According to ML-DFT-HSE06, a (120) slab of Na₂Li₄Sc₂PF₁₅ in Cm (from the bulk band edges) has an ionization potential (IP) of 7.5 eV. According to ML-DFT-r2SCAN, a (111) slab of NaLi₁₅O₈ in F4̄3m (from the bulk band edges) has an ionization potential (IP) of 3.8 eV.